Surrogate-model predictions (not simulated directly)

We ran ML-r2SCAN on Ca and Nb on each other's sites in Ca2Nb2O7 (Fd-3m) (charge: 0) and found that its site-exchange energy for two neighboring atoms is 0.82 eV.
When the (20-1) surface of Sc6GaAs2S3 (C2/m) is calculated with ML-r2SCAN, the surface energy γ is 0.82 J/m2.
We ran ML-HSE06 on a (001)-oriented surface of orthorhombic Y2Te3 (yttrium(III) telluride) (Fddd, no. 70) (from the bulk band edges) and found that its VBM depth below vacuum is 5.14 eV.
When monoclinic SnVO3 (C2/c, no. 15) is calculated with ML-HSE06, the electronic part of the relative permittivity (εel) is 5.51.
We ran ML-r²SCAN+rVV10 on a neutral Pt vacancy in monoclinic BaSr3Pt2 (C2/m, no. 12) (Pt-rich) and found that its E_form is 1.74 eV.
We ran an ML model of a dielectric-dependent hybrid + spin-orbit coupling on a KTa0.5Nb0.5O3/SrHf0.25Ti0.75O3 heterostructure, pseudomorphic on PbHfO3(001) (remark: this method failed a lab check) and found that its conduction band offset (SrHf0.25Ti0.75O3 relative to KTa0.5Nb0.5O3) is 0.35 eV.
When amorphous Ge9Sb4Te69In18 is calculated with ML-r2SCAN (remark: a learned potential made the glass), the static relative permittivity is 30.8.
We ran ML-r2SCAN on tetragonal Na4SnO4 (sodium orthostannate) (P-421c, no. 114) and found that its modulus of elasticity in shear is 24.3 GPa.
When the Ni(100)–WSe2 monolayer interface is calculated with ML-r²SCAN+rVV10 with HSE06 band edges (remark: this method failed a lab check), the φBn is 0.84 eV.
We ran ML-DD-RSH-CAM on an interstitial H atom in tetragonal SrWO4 (strontium tungstate) (I41/a, no. 88) (remark: further charges may be stable) and found that its acceptor ionization energy (-/0) is 6.04 eV.
When tetragonal Ca2MgTi2BiN2 (I4/mmm, no. 139) is calculated with ML-r²SCAN, quasi-harmonic to first order, the average linear CTE at 300 K (r2SCAN) is 11.7 ×10⁻⁶ K⁻¹.
When a (310)-oriented surface of tetragonal Zr5Sb4 (I4/m, no. 87) is calculated with ML-r2SCAN, the vacuum work function is 3.96 eV.
We ran ML-r²SCAN+rVV10 on amorphous germanium boron oxynitride (B/(Ge+B) = 0.21, N/(N+O) = 0.12) (remark: a learned potential made the glass) and found that its elastic modulus is 50.6 GPa.
We ran ML-r²SCAN+rVV10 on orthorhombic MgCd2TeSe2 (Cmc21, no. 36) and found that its predicted VBM–CBM gap is 1.77 eV.
When amorphous SiO2/HfO2 with an oxide layer of 75% In and 25% Ba is calculated with ML-r2SCAN (remark: a learned potential made the glass; this method failed a lab check; the HfO2 is largely crystalline), the shift in threshold voltage is -0.603 V.
When orthorhombic Y3Ag4Ga2 (Pccm, no. 49) is calculated with ML-r2SCAN, the predicted VBM–CBM gap is 0.00 eV.